A machine-learned model estimated all of the following values to approximate the stated functional; they are not calculations or measurements. Some random noise has been added.

Surrogate r2SCAN | Co(0001) on Si2N2O(110) (sinoite structure) with Cl at a dose of 1.3e15 cm^-2 between them (remark: not checked against measurements) | work of separation (relaxed, with the impurity staying on whichever surface gives the lower energy) | about 0.94 J/m2
With surrogate r2SCAN, the work of separation (relaxed, with the impurity staying on whichever surface gives the lower energy) for the Mo(110)/Y2Si2O7(110) (thortveitite structure) junction incorporating Al at 7.6 atoms per nm² (remark: not checked against measurements) is about 1.0 J/m2.
The separation energy per unit area (after relaxation, impurity kept on the side that minimizes the energy) for CuAu(101) deposited over N at a dose of 1.1e15 cm^-2 on WO3(001) (monoclinic tungsten trioxide structure) (remark: this method failed a lab check: a work of adhesion's change between two substrates), according to surrogate r2SCAN+rVV10, is about 0.3 J/m².
With surrogate r2SCAN, the relaxed work of adhesion for NiAl(110) in contact with rutile-type MgF2(100) across an interface containing Mn at 0.21 monolayer coverage (remark: not checked against measurements) is 0.5 J/m².
Evaluating the impurity-modified work of separation for the Cr(110)/MgO(110) (rock salt structure) stack with H at a dose of 8.0e14 cm^-2 between the layers (remark: this method failed a lab check: a work of adhesion's change between two substrates) with surrogate r2SCAN+rVV10 gives about 1.79 J/m2.
Within the surrogate r2SCAN approximation, the impurity-modified work of separation for Rh(001) on HfO2(100) (polar orthorhombic hafnia structure) with C at a dose of 7.9e14 cm^-2 between them (remark: not checked against measurements) takes the value 0.3 J/m2.
Density functional theory with surrogate r2SCAN puts the relaxed interfacial work of separation for the Sn(100)/α-MoB-type WB(110) boundary decorated with 0.67 ML of S (remark: not checked against measurements) at about 0.1 J/m².
With surrogate r2SCAN+rVV10, the relaxed separation work for Bi(0001) on MnP-type NiSi(111) with 3/4 ML of Zr trapped beneath the film (remark: this method has passed no lab check, and failed one on pairs that react) is 2.07 J/m².
In surrogate r2SCAN+rVV10, the interfacial work of separation associated with the In(101)/Mo2C(111) (ζ-Fe2N structure) junction incorporating P impurities at 7.1e14 cm⁻² (remark: this method has passed no lab check, and failed one on pairs that react) is 1.39 J/m2.
We report the surrogate r2SCAN work of separation (relaxed, with the impurity staying on whichever surface gives the lower energy) for a layer of Sc(0001) on a substrate of ζ-Fe2N-type W2C(111) with 6.8 B atoms per square nanometre sandwiched between them (remark: not checked against measurements) as 3.66 J/m2.
With surrogate r2SCAN+rVV10, the work of adhesion (energy per area to part the interface into relaxed surfaces, leaving the impurity where the energy is lower) for Pd(001) on C-ended tungsten carbide-type WC(0001) with 9.1 S atoms per square nanometre trapped beneath the film (remark: this method has passed no lab check, and failed one on pairs that react) is about 1.86 J/m².
As for the Cu(111)-on-Sc-ended aluminium diboride-type ScB2(0001) interface carrying Cr at a dose of 3.9e14 cm^-2 (remark: this method has passed no lab check, and failed one on pairs that react), the work of adhesion (energy per area to part the interface into relaxed surfaces, leaving the impurity where the energy is lower) with surrogate r2SCAN+rVV10 comes out at 3.2 J/m2.
Estimated interfacial work of separation (both surfaces relaxed, impurity retained by the one that binds it more strongly) for In(101) bonded to rock salt-type VN(001) with 5.2e14 atoms/cm² of Mg in between (remark: this method has passed no lab check, and failed one on pairs that react) (surrogate r2SCAN+rVV10): about 1.27 J/m².
The relaxed film-substrate work of separation obtained with surrogate r2SCAN+rVV10 for TaN-ended ε-Fe2N-type Ta2N(-12-11) covered first with Si at 0.83 monolayer coverage and then with Li(110) (remark: this method has passed no lab check, and failed one on pairs that react) is 2.14 J/m².
Our surrogate r2SCAN estimate of the work of separation after relaxation for an overlayer of Pd(111) on rock salt-type TiN(110) with B impurities at 1.2e15 cm⁻² at the buried interface (remark: not checked against measurements) is 3.70 J/m2.
Going by surrogate r2SCAN+rVV10, the relaxed interfacial work of separation for Pd(111) on ZrO2(111) (baddeleyite structure) with a sheet density of 4.0e14 S atoms per cm² where the two meet (remark: this method failed a lab check: a work of adhesion's change between two substrates) should be 0.4 J/m2.
If you need the work of separation after relaxation for the Ir(111)/KCl(001) (rock salt structure) boundary decorated with O at an areal density of 12.3 nm^-2 (remark: not checked against measurements), surrogate r2SCAN gives 0.13 J/m².
